Estimated by a model fitted to DFT

Formula & Space group & Case & Method & Remark & Result \\
\hline
bixbyite In2O3 & Ia-3 & As on O's site next to Sr on In's site & surrogate HSE & shallow levels aren't counted & acceptor level (1−/0) above E$_v$ 2.53 eV \\
monoclinic ZrO$_2$ & - & As-for-O substitution next to a Ba-for-Zr substitution & ML-HSE & - & E$_b$ (> 0 is attractive) for ($\mathrm{As_{O}}$-$\mathrm{Ba_{Zr}}$)[3+] formed from $\mathrm{As_{O}}$[5+] + $\mathrm{Ba_{Zr}}$[2−] 3.49 eV \\